Approximate values from a learned model for real and hypothetical materials:

With ML-HSE06, we obtain for Mg$_{2}$ZnMoO$_{6}$ (space group R3, no. 146) an estimated band gap E$_{g}$ of 3.64 eV.